Formula, Space group, Case, Method, Valence band maximum below the vacuum level [eV]
Fe2O2(CO3), Cmcm, (110) surface, ML-DFT (r2SCAN), 6.57